These calculated values have been blurred a little, so none is exact.

Method: approximate HSE06; property: transition level ε(+/0) measured from the VBM; structure: the Si-N pair (Si_Al–N_O) in theta-Al2O3; value: 1.62 eV.
If approximate r2SCAN is used for P hopping between interstitial positions in θ-Al2O3 (C2/m, monoclinic, singly negative) (remark: The lowest form's or the saddle's largest moves, in the smaller cell and then in HSE06, add up to over 0.8 Å, so HSE06's value is less sure), the resulting migration barrier Em in the [0 1 0] direction is 0.30 eV.
Property: (0 0 1) in-plane migration barrier; system: F migration by the vacancy mechanism in ZnO (P63mc, wurtzite, on O's site, paired with a vacancy of O, charge +3) (remark: The guest and the vacancy have formal charges of one sign, so they may repel, and be kept together only by the definition; The lowest form's or the saddle's largest moves, in the smaller cell and then in HSE06, add up to over 0.8 Å, so HSE06's value is less sure); approximate r2SCAN value: about 0.8 eV.
Approximate HSE06 predicts the (0 0 1) in-plane migration barrier for Be hopping between interstitial positions in ordered zinc-blende InGaAs2 (P-4m2, tetragonal, doubly positive) to be 1.4 eV.
The approximate r2SCAN result for the pairing energy for Mg_Si^• + N_O^• ⇌ (Mg_Si-N_O)^•• (isolated defects minus complex) of Mg on Si's site next to N on O's site in alpha-quartz SiO2 (P3221) (remark: Mg_Si–N_O can rearrange into a lower defect; the host may rearrange around Mg_Si(+1); a lower state of Mg_Si(+1) may be missing) is 4.2 eV.
For the Mg-B pair (Mg_Si–B_C) in 4H-SiC (remark: B_C–Mg_Si can rearrange into a lower defect), the pairing energy for neutral pair from neutral constituents (isolated defects minus complex) expected from approximate HSE06 is about 0.70 eV.
As for Ta(110) [Im-3m]/CoSi2(111) [Fm-3m], the separation work with approximate r2SCAN+rVV10 comes out at 4.73 J m-2.
According to approximate r2SCAN+rVV10 with HSE06 band edges, the CBO (La2Sn2O7 relative to MnSe) for La2Sn2O7(100) [Fd-3m]/MnSe(100) [Fm-3m] equals -1.53 eV.
For reference, the approximate HSE06 pairing energy for neutral pair from neutral constituents (isolated defects minus complex) for the Si-O pair (Si_As–O_As) in GaAs is about 1.33 eV.
For the pairing energy for neutral pair from neutral constituents (isolated defects minus complex) for C on Ga's site next to a vacancy of Ga in wurtzite GaN (P63mc), the approximate HSE06 value is about 4.09 eV.
Density functional theory with approximate HSE06 puts the pairing energy for N_Se^× + N_Se^× ⇌ (N_Se-N_Se)^× (isolated defects minus complex) for the N-N pair (N_Se–N_Se) in 2H-WSe2 (P63/mmc, hexagonal) at about 0.12 eV.
With the approximate HSE06 (Ansatz, on a learned potential's structure, coarse mesh) functional, the segregation energy normalized by the number of defects for the Σ11(332) Cu GB co-doped with O at the large-volume substitutional site and C at interstitial position 1 works out to -1.1 eV.
For the Mg-Al pair (Mg_Sc–Al_Sc) in bixbyite Sc2O3 (remark: the host may rearrange around Al_Sc–Mg_Sc(+1)), the approximate PBE0 transition level ε(+/0) measured from the VBM is 0.95 eV.
System: the Ti-N pair (Ti_Hf–N_O) in HfZrO4 (Pc, monoclinic, chemically ordered alloy); functional: approximate r2SCAN; lowest energy found relative to the nearest-neighbour configuration for defects 4.24 Å apart in charge state -1: 0.51 eV.
